We used a machine-learned model to estimate what the named method would give for every value below; these are not calculations or measurements. Some random noise has been added.

Going by ML-predicted r²SCAN, the segregation energy (negative when the best interface site is more stable than a site inside the semiconductor) for a single F interstitial at the boundary between Si (111) and a film of V3Ge (relaxed from COD 1538974) (remark: an idealized interface) should be about -0.6 eV.
Result for the Ag interstitial placed at the amorphous HfSiO4-on-Si (001) interface (remark: an idealized interface; a learned potential made the glass), ML-predicted r²SCAN level, minimum segregation energy (interface minus semiconductor interior, at the most favourable site): -1.02 eV.
The table lists the ML-predicted r²SCAN segregation energy (minimum dopant energy over interface sites minus its energy within the semiconductor) for Mg at a site normally held by Si at the interface that Si (110) forms with ZrVSi (relaxed from COD 9008332) (remark: an idealized interface) as -3.2 eV.
Applied to interstitial Co sitting between the K film and the Si (001) surface (remark: an idealized interface), ML-predicted r²SCAN gives the best-site segregation energy (interface minus semiconductor interior) as about -0.82 eV.
If ML-predicted r²SCAN is used for an interface between Ir and Si (001) containing a single S interstitial (remark: an idealized interface), the resulting interfacial dopant segregation energy is -2.61 eV.
In the case of interstitial Hf at the boundary between Si (111) and a film of Hf5Ge3 (remark: an idealized interface), the dopant segregation energy from ML-predicted r²SCAN is -3.7 eV.
Density functional theory with ML-predicted r²SCAN puts the interfacial segregation energy (energy at the preferred interface site, taking the semiconductor interior as zero) for one Fe atom in an interstitial position sitting between the Lu (hcp) film and the Si (001) surface (remark: an idealized interface) at -2.47 eV.
The predicted dopant segregation energy (best interface site relative to the semiconductor interior, negative if the interface is preferred) for the Au_i defect placed at the TiGe2-on-Si (111) interface (remark: an idealized interface), using ML-predicted r²SCAN, is -2.18 eV.
In the ML-predicted r²SCAN description of the Ni2Si (Co2Si type)/Ge (110) heterointerface hosting a single Pt interstitial (remark: an idealized interface), the minimum segregation energy (interface minus semiconductor interior, at the most favourable site) is -2.12 eV.
ML-predicted r²SCAN | an interface between Zr5Ge3 and Si (111) containing the Mg_Si substitutional defect (remark: an idealized interface) | segregation energy (minimum dopant energy over interface sites minus its energy within the semiconductor) | -2.6 eV
Our ML-predicted r²SCAN estimate of the segregation energy (best interface site versus semiconductor bulk, negative values favour pile-up) for a single C interstitial at the boundary between SiGe (001) and a film of YZn (relaxed from COD 1541248) (remark: an idealized interface) is -2.5 eV.
The ML-predicted r²SCAN segregation energy (energy change on moving the dopant from inside the semiconductor to its most stable interface site) for Te substituting for Si at the interface that SiGe (001) forms with Rh2Ge (remark: an idealized interface) is -2.52 eV.
For C substituting for Si at an interface site in the Rh2Si/Si (111) stack (remark: an idealized interface), ML-predicted r²SCAN gives the segregation energy per atom (most stable interface position minus a position inside the semiconductor) as about -0.6 eV.
The entry for H at an interstitial site at the plane of contact between Rh2Ge and Ge (111) (remark: an idealized interface) records the ML-predicted r²SCAN segregation energy (dopant energy at the best interface site minus that inside the semiconductor) as about -1.1 eV.
Question: For WSi2 on SiGe (001) with one Mg atom in place of a host Si atom at the interface (remark: an idealized interface), what is the interface segregation energy in ML-predicted r²SCAN? Answer: -1.72 eV.
